Surrogate-model predictions

HfO2 (Pca21), N on O's site next to P on Hf's site | ML-predicted hybrid DFT (HSE06) | binding energy (positive if they attract) (N_O(-1) + P_Hf(+1) → N_O–P_Hf(0)) 1.08 eV